Machine-learning estimates, not calculations

At the estimated HSE06 level, Ba on Al's site next to Mg on Al's site in wurtzite AlN (space group P63mc) shows a binding energy (positive if they attract) (Ba_Al(+1) + Mg_Al(0) → Ba_Al–Mg_Al(+1)) of 0.83 eV. At the estimated HSE06 level, P replacing Hf paired with Sc replacing Hf in monoclinic HfO2 (space group #14) shows a binding energy (positive if they attract) (P_Hf(+1) + Sc_Hf(0) → P_Hf–Sc_Hf(+1)) of 0.47 eV. At the ML-HSE06 level, C replacing Al paired with F replacing O in θ-Al2O3 (space group #12) shows a binding energy (positive if they attract) (C_Al(-2) + F_O(-1) → C_Al–F_O(-3)) of 3.12 eV. At the estimated HSE06 level, C on Y's site next to interstitial Cu in cubic Y2O3 (space group Ia-3) shows a binding energy (positive if they attract) (C_Y(-3) + Cu_i(-1) → C_Y–Cu_i(-4)) of 2.75 eV. According to ML-HSE06, Fe replacing Ga paired with Fe replacing Ga in β-Ga2O3 (space group #12) has a binding energy (positive if they attract) (Fe_Ga(-1) + Fe_Ga(0) → Fe_Ga–Fe_Ga(-1)) of 0.06 eV. According to surrogate HSE06, Al replacing Ti paired with Y replacing Ti in rutile TiO2 (space group #136) has a binding energy (positive if they attract) (Al_Ti(-1) + Y_Ti(+1) → Al_Ti–Y_Ti(0)) of 0.74 eV. At the ML-HSE06 level, Mg replacing Zr paired with Na at an interstitial site in HfZrO4 (space group #7) (an ordered alloy) shows a binding energy (positive if they attract) (Fermi level at mid-gap) of 0.93 eV. According to ML-HSE06, an O vacancy defect paired with F at an interstitial site in α-quartz SiO2 has a binding energy (positive if they attract) (between neutral defects) of 3.03 eV. According to surrogate HSE06, B replacing In paired with Ca replacing In in InGaZnO4 (space group #10) (an ordered alloy) has a binding energy (positive if they attract) (B_In(0) + Ca_In(-1) → B_In–Ca_In(-1)) of 0.27 eV. At the ML-predicted HSE06 level, Te replacing C paired with N at an interstitial site in 4H-SiC (space group #186) shows a binding energy (positive if they attract) (Fermi level at the valence band's top) of -1.37 eV. According to surrogate HSE06, Nb at a substitutional site paired with Be at an interstitial site in diamond (C) has a binding energy (positive if they attract) (Fermi level at the conduction band's bottom) of 1.67 eV. At the ML-HSE06 level, P at a substitutional site paired with Fe at an interstitial site in diamond cubic Si shows a binding energy (positive if they attract) (Fermi level at mid-gap) of -0.18 eV. At the surrogate HSE06 level, interstitial K next to interstitial K in diamond-cubic Ge (space group Fd-3m) shows a binding energy (positive if they attract) (Fermi level at the conduction band's bottom) of -0.15 eV. At the ML-HSE06 level, Be on B's site next to interstitial Mn in h-BN (space group P63/mmc) shows a binding energy (positive if they attract) (Fermi level at the valence band's top) of 2.42 eV. At the estimated HSE06 level, interstitial Li next to interstitial O in zinc-blende ZnS (space group F-43m) shows a binding energy (positive if they attract) (Li_i(+1) + O_i(-2) → Li_i–O_i(-1)) of 1.36 eV. At the ML-HSE06 level, In replacing Zr paired with Co at an interstitial site in baddeleyite (ZrO2) shows a binding energy (positive if they attract) (In_Zr(0) + Co_i(+3) → In_Zr–Co_i(+3)) of 0.56 eV. At the surrogate HSE06 level, As replacing O paired with Mg replacing Ge in alpha-quartz GeO2 shows a binding energy (positive if they attract) (As_O(+3) + Mg_Ge(0) → As_O–Mg_Ge(+3)) of 6.37 eV. At the ML-predicted HSE06 level, Lu replacing Mg paired with Cl at an interstitial site in MgO (space group #225) shows a binding energy (positive if they attract) (Lu_Mg(+1) + Cl_i(0) → Lu_Mg–Cl_i(+1)) of 0.25 eV. According to estimated HSE06, B replacing In paired with Li at an interstitial site in zinc-blende InP has a binding energy (positive if they attract) (B_In(0) + Li_i(+1) → B_In–Li_i(+1)) of 0.02 eV. At the surrogate HSE06 level, Cl replacing S paired with Mg replacing Mo in molybdenite (MoS2) (space group #194) shows a binding energy (positive if they attract) (Cl_S(0) + Mg_Mo(-3) → Cl_S–Mg_Mo(-3)) of 1.25 eV. According to ML-HSE06, Re on Ga's site next to interstitial Cu in zinc-blende GaAs (space group F-43m) has a binding energy (positive if they attract) (Re_Ga(+1) + Cu_i(+1) → Re_Ga–Cu_i(+2)) of 0.02 eV. According to surrogate HSE06, N on O's site next to Te on O's site in bixbyite In2O3 (space group Ia-3) has a binding energy (positive if they attract) (between neutral defects) of 0.47 eV. According to ML-HSE06, C on S's site next to In on W's site in 2H-WS2 (space group P63/mmc) has a binding energy (positive if they attract) (C_S(0) + In_W(-1) → C_S–In_W(-1)) of 0.36 eV. According to ML-predicted HSE06, La on Cd's site next to a vacancy of Te in zinc-blende CdTe (space group F-43m) has a binding energy (positive if they attract) (Fermi level at mid-gap) of -0.28 eV.